A fitted model's guesses for possibly hypothetical materials.

When MoTaO4 (space group P2/c, monoclinic) is calculated with ML-r2SCAN+U, the m_e* is 1.74 m_0.